Approximate values from a learned model for materials that may not exist (not first-principles results)

Within ML-HSE06, a (201)-oriented surface of lithium tetrahydrogallate (LiGaH4) [Pnma, #62] (from the bulk band edges) is found to have an ionization potential of 7.74 eV.
A (10-11)-oriented surface of TlAsSe2 [R-3m, #166] (from the bulk band edges) was studied in ML-HSE06, where its ionization potential equals 4.50 eV.
The (100) surface of MgBeSe2 [Pna21] (from the bulk band edges) was studied in ML-r²SCAN, where its ionization potential equals 6.33 eV.
Within ML-r²SCAN, the (001) surface of CaMg2AsN [P-4m2] (from the bulk band edges) is found to have an ionization potential of 2.60 eV.
Within ML-HSE06, a (110)-oriented surface of MgEr2PdO5 [P422, #89] (from the bulk band edges) (remark: 4f levels left out) is found to have an ionization potential of 5.25 eV.
A (100)-oriented surface of LaAcNb2O8 [I-4, #82] (from the bulk band edges) was studied in ML-HSE06, where its ionization potential equals 7.98 eV.
A (112)-oriented surface of CTiO4 [I41/a, #88] (from the bulk band edges) was studied in ML-HSE06, where its ionization potential equals 8.78 eV.
Within ML-HSE06, a (201)-oriented surface of MnAlTeO6 [C2/c, #15] (from the bulk band edges) is found to have an ionization potential of 8.07 eV.
Within ML-HSE06, a (11-20)-oriented surface of ordered WTe0.5S1.5 [P3m1, #156] (from the bulk band edges) is found to have an ionization potential of 4.98 eV.
Within ML-HSE06, the (100) surface of GaPO4 [C2221] (from the bulk band edges) is found to have an ionization potential of 10.01 eV.
A (11-20)-oriented surface of Nb6V4Fe3O22 [P63mc, #186] (from the bulk band edges) was studied in ML-r2SCAN+U, where its ionization potential equals 4.79 eV.
Within ML-HSE06, a (110)-oriented surface of germanium(IV) oxide (GeO2) [Pbcn, #60] (from the bulk band edges) is found to have an ionization potential of 9.40 eV.
Within ML-HSE06, a (20-25)-oriented surface of Li4Ce3YSe8 [R-3m, #166] (from the bulk band edges) is found to have an ionization potential of 4.93 eV.
Within ML-HSE06, a (11-20)-oriented surface of ordered Ga0.5Al0.5P [R3m, #160] (from the bulk band edges) is found to have an ionization potential of 5.93 eV.
Within ML-HSE06, the (111) surface of BiMoO4 [P21/c] (from the bulk band edges) is found to have an ionization potential of 5.79 eV.
Within ML-r2SCAN+rVV10, a (100)-oriented surface of Bi3SbS6 [P21, #4] (from the bulk band edges) is found to have an ionization potential of 5.64 eV.
The (001) surface of Ba5Fe2O9(O2) [C2/c] (from the bulk band edges) was studied in ML-r²SCAN, where its ionization potential equals 3.33 eV.
Within ML-HSE06, a (01-18)-oriented surface of NaSeH [R3m, #160] (from the bulk band edges) is found to have an ionization potential of 5.46 eV.
A (100)-oriented surface of Bi2PdO4 [P4/ncc, #130] (from the bulk band edges) was studied in ML-HSE06, where its ionization potential equals 4.72 eV.
Within ML-r²SCAN, the (10-14) surface of K3Mg32Te33HO9 [R3m] (from the bulk band edges) is found to have an ionization potential of 5.13 eV.
Within ML-HSE06, the (1-12) surface of GeSrLaBiO6 [P-1] (from the bulk band edges) is found to have an ionization potential of 5.90 eV.
A (100)-oriented surface of strontium carbonate (SrCO3) [Pnma, #62] (from the bulk band edges) was studied in ML-r²SCAN, where its ionization potential equals 6.35 eV.
Within ML-r²SCAN, a (011)-oriented surface of BaAgScS3 [Cmcm, #63] (from the bulk band edges) is found to have an ionization potential of 5.36 eV.
A (1-10)-oriented surface of Fr3Na6Nb2Ag3F25 [P-1, #2] (from the bulk band edges) was studied in ML-r²SCAN, where its ionization potential equals 6.54 eV.